Estimates, from a fitted model

For each compound: ML-estimated fundamental gap [eV]; ML-estimated formation enthalpy [eV/atom]; ML-estimated polycrystalline shear modulus [GPa]; ML-estimated mean atomic volume [Å³]
Al2P3H11.86O12N3F0.14 is 6.82 -1.69 25 8.74
CsPbI2.5Br0.5 is 1.94 -1.14 6.9 44.6
BaTm2S4 (Pnma) is 2.91 -2.42 35 25.0
Hg0.25Cd0.75Se is 0.94 -0.60 16 28.3
BaCu2Ge0.35Sn0.65Se4 is 1.60 -0.84 21 25.8
Pb0.9Ba0.1SiO3 is 4.11 -2.45 34 15.07
VYb3O7 is 3.37 -3.43 65 12.68
Ag3CuSe2 is 0.56 -0.17 15 19.47
RbTeI3 is 1.40 -0.76 5.9 44.2
ErTeCl is 2.08 -1.96 17 31.3
Na0.9K0.1H2N is 3.59 -0.33 13 11.62
Ga0.97Hg0.1Sb0.9Te0.03 is 0.60 -0.19 30 28.3
GaN0.96As0.04 is 2.85 -0.69 110 11.78
W0.5Sn0.5Se2 is 0.88 -0.39 20 24.0
tetragonal CeAs0.9P0.1O4 (No. 88) is 3.46 -2.76 53 13.07
Zn2Ag2As3P is 0.84 -0.15 29 20.4
CaZrO0.5S2.5 is 2.41 -2.31 40 20.1
NiCs2O2 is 2.65 -1.34 9 26.6
Cs2.7Rb0.3Sb2Br9 is 2.51 -1.31 7.1 38.1
Al0.7Ga0.3As0.559Sb0.441 is 1.47 -0.40 37 25.2
Sm2Se0.6Te2.4 is 0.87 -1.73 27 30.7
K5BiO16Te4 is 3.10 -1.53 38 15.22
Nb2Cu3.3Ni0.7O9 is 2.25 -1.82 47 11.62
Ba2Sc0.21As1.79S5 is 2.11 -1.34 17 26.7
K2Pd0.9Co0.1Se10 is 1.47 -0.42 9 28.1
Co3Sn0.3In1.7S2 is 0.45 -0.39 56 15.90
Zn0.96Co0.04PS3 is 2.96 -0.58 18 20.4
Cu2CaO4 is 1.42 -1.48 54 11.34
SnPb0.2Ba0.8S3 is 2.15 -1.16 19 26.7
CoSBr is 1.73 -0.56 19 20.2
TcRb4TeF12 is 2.55 -2.60 9 17.80
Rb2BeC2O6 is 6.65 -2.10 17 14.84